Crystal; Symmetry; Theory; Remark; Result
GaN/P0.9Er0.1O2.4 interface; -; ML-r²SCAN with hybrid band edges; "a learned potential made the glass; this method failed a lab check; 4f levels left out"; conduction-band offset ΔEc (P0.9Er0.1O2.4 relative to GaN) 4.83 eV
ZrTa2Ge3; No. 166; ML-r2SCAN; -; intrinsic resistivity at 300 K 41.6 μΩ cm
Rb3Lu2ScTe4Se2 (011); No. 14; ML-r2SCAN; -; ionization energy 4.25 eV
Hf6Cr3Fe3B8Mo5; No. 74; ML-r2SCAN; -; estimated VBM–CBM gap 0.00 eV
CsMgPO4·6H2O; F-43m; ML-HSE06; -; high-frequency relative permittivity 2.18
KMn2TlSiAsS6; P-1; ML-r²SCAN+rVV10; -; mh* 5.1 mₑ
Pb(111) on Sr-ended SrSnO3(010) (orthorhombic perovskite structure); -; ML-r²SCAN+rVV10; this method failed a lab check; W_sep 0.52 J/m^2
TbGa3(ScO3)4; No. 155; ML-HSE06; 4f levels left out; estimated VBM–CBM gap 6.06 eV